Rough figures, taken from calculations and perturbed at random

With approximate HSE06, we obtain for Se on As's site next to Sn on Ga's site in zinc-blende GaAs a binding energy (Fermi level at the valence band's top) of -0.5 eV.
With approximate HSE06, we obtain for the nearest-neighbour pair of Cd on the In sublattice and substitutional O on the P site in ZB InP a binding energy (positive if they attract) (between neutral defects) of 2.36 eV.
Calculations on the Fe_Ga-Zn_Ga pair in wurtzite GaN with approximate HSE06 yield a neutral binding energy of 0.74 eV.
Calculations on magnesium replacing a boron atom beside carbon at a boron site in hexagonal BN with approximate HSE06 yield a binding energy (positive if they attract) (between neutral defects) of 3.41 eV.
Calculations on the Ti vacancy in anatase TiO2 with approximate HSE06 (remark: the host may rearrange around v_Ti(0)) yield a 0/-4 charge-state transition energy above the VBM of 2.36 eV.
With approximate HSE06, we obtain for Hf on the Y site paired with substitutional Hf on the Y sublattice in C-type Y2O3 (remark: at or just beyond a band edge in HSE06) a transition level above valence band (-1/-2) of 5.97 eV.
With approximate HSE06, we obtain for Ti on the Hf sublattice as a nearest neighbour of the H_i defect in hafnon, HfSiO4 a location of ε(0/-2) above the valence band edge of 5.09 eV.
Calculations on a complex of carbon at an oxygen site and a hydrogen interstitial in monoclinic HfO2 in P21/c with approximate HSE06 yield a thermodynamic charge transition level (+3/+1) from the valence band of 2.5 eV.
With approximate HSE06 hybrid DFT, we obtain for Mg on Si's site next to vanadium (V, which isn't a vacancy) on Si's site in 4H-SiC in P63mc a binding energy of the complex ((Mg$_{Si}$–vanadium$_{Si}$)$^{+}$ formed from Mg$_{Si}^{0}$ + vanadium$_{Si}^{+}$, energy released on pairing) of 0.61 eV.
With approximate r2SCAN, we obtain for F migration by the vacancy mechanism in TiN in Fm-3m (rock-salt, on N's site, paired with a vacancy of N) a rate-limiting migration barrier (in all three dimensions) of 3.08 eV.
With approximate HSE06, we obtain for a vacancy left by a missing O atom in the first coordination shell of Hf occupying one Ga site in beta-Ga2O3 in C2/m (remark: Hf_Ga–v_O(+3) has rearranged away from the named sites) a Fermi-level-dependent binding energy at the host's own trapped hole's level of -0.96 eV.
Calculations on the nearest-neighbour pair of W occupying one In site and a single Ga vacancy in crystalline InGaZnO4, with Ga and Zn ordered in rows with approximate HSE06 (remark: W_In–v_Ga can rearrange into a lower defect; W_In(+3) may not be converged; the host may rearrange around v_Ga(0); v_Ga can rearrange into a lower defect) yield a Fermi-level-dependent binding energy at the valence band's top of -0.38 eV.
With approximate HSE06, we obtain for mobile interstitial P [-1] in BAs in F-43m (zinc-blende) a migration barrier (in all three dimensions) of 1.48 eV.
With approximate HSE06, we obtain for the N_O-Si_In complex in bixbyite In2O3 a binding energy (positive if they attract) (Fermi level at the conduction band's bottom) of 0.41 eV.
With approximate HSE06, we obtain for the Y_Zr-V_O pair in Hf0.5Zr0.5O2 in hafnia's polar orthorhombic form, with Hf and Zr in alternate (001) planes a binding energy (positive if they attract) (Y_Zr(0) + v_O(+2) → Y_Zr–v_O(+2)) of 0.54 eV.
Calculations on Te replacing a Sb atom next to Zn on the Ga site in zinc-blende GaSb with approximate HSE06 yield a neutral-state association energy of 0.7 eV.